CaCo2(P2O7)2 (P-1), neutral O vacancy, O-rich
functional: ML-r2SCAN+U
formation energy: 1.95 eV

AlAs(110) [F-43m] on YNiSb(110) [F-43m], lattice match 2
functional: ML-r2SCAN+rVV10
remark: this method failed a lab check
work of separation: 1.35 J/m²